Within ML-hybrid DFT (HSE06), C16H30Br4N4O2U (P-1) is found to have an estimated band gap of 3.54 eV.
Within ML-hybrid DFT (HSE06), Li3WN3 (R3m) is found to have an estimated band gap of 3.27 eV.
HgTi8Pb7F48 (Fm-3m, no. 225) was studied in ML-PBE0, where its estimated band gap equals 5.81 eV.
Within ML-hybrid DFT (HSE06), LuMoO3 (P2_1/c, no. 14) is found to have an estimated band gap of 2.67 eV.
Within ML-hybrid DFT (HSE06), Zn3Bi4S3O18 (P2_1/c, no. 14) is found to have an estimated band gap of 4.94 eV.
In2B5S3N3O3 (C2/m, no. 12) was studied in ML-hybrid DFT (HSE06), where its estimated band gap equals 2.73 eV.
CuAlTeO6 (P4_2nm, no. 102) was studied in ML-HSE06 with spin-orbit coupling, where its estimated band gap equals 2.23 eV.
Within ML-hybrid DFT (HSE06), ordered Rb0.5Na0.5OH (I4/mcm, no. 140) is found to have an estimated band gap of 5.43 eV.